Q: What does ML-r²SCAN give for the (010) face of orthorhombic Cs2Cu2TiSe4 (C222)?
A: The ionization energy is 1.6 eV.

Task: estimate the ML-r2SCAN+rVV10 result for monolayer WSe2 on W(100).
Answer: unrelaxed work of separation W_sep 1.6 J/m²

Task: estimate the ML-r2SCAN+U+rVV10 result for monoclinic PuZnMoCl7F2 (C2/m).
Answer: average electron effective mass 24 m_e

Q: What does ML-r2SCAN with hybrid band edges give for a-Ge0.8Tm0.2O1.9/SiGe3 (remark: a learned potential made the glass; this method failed a lab check; 4f levels left out)?
A: The conduction band offset (CBO, Ge0.8Tm0.2O1.9 relative to SiGe3) is 1.1 eV.

Task: estimate the ML-r²SCAN result for monoclinic Y8MnFe4Pd2IrO24 (Cc).
Answer: heat of formation -2.7 eV atom⁻¹

Task: estimate the ML-r2SCAN+rVV10 result for Fm-3m MgS(100) on P3121 BaZnO2(10-10) (remark: this method failed a lab check).
Answer: ideal work of separation (W_sep) 1.1 J/m²

Task: estimate the ML-r²SCAN result for VPd3 on top of germanium(110).
Answer: interfacial energy per unit area (γ_int) -0.1 J/m²

Q: What does ML-HSE give for oxygen replacing nitrogen (ON) in monoclinic Mg6NiAs2C4N8 (P21/c) (remark: further charges may be stable)?
A: The (+1/0) defect level above the top of the valence band is 1.6 eV.

Task: estimate the ML-r²SCAN result for a Co3Zr electrode on a-HfO2 (remark: a learned potential made the glass).
Answer: unrelaxed work of separation 3.0 J/m²

Task: estimate the ML-r2SCAN+rVV10 with HSE06 band edges result for C15 LuIr2(111) on top of trigonal MgO2H2(0001) (remark: this method failed a lab check).
Answer: barrier height ΦBn 1.3 eV

Q: What does ML-r²SCAN give for monoclinic Ag2AlBO4 (P21/m)?
A: The predicted bandgap energy is 1.3 eV.

Q: What does ML-HSE give for tetragonal Sc4Mn3Sb8 (I-42m)?
A: The predicted bandgap energy is 0.0 eV.